melt-quenched amorphous Si₀.₅₁Sr₀.₃Y₀.₁₉O₁.₆; ML-hybrid DFT (HSE06) (remark: a learned potential made the glass); estimated energy gap including band tails: 5.5 eV
Ca₅In₂P₆ [Pm, no. 6]; ML-hybrid DFT (HSE06); electronic contribution to the dielectric constant: 9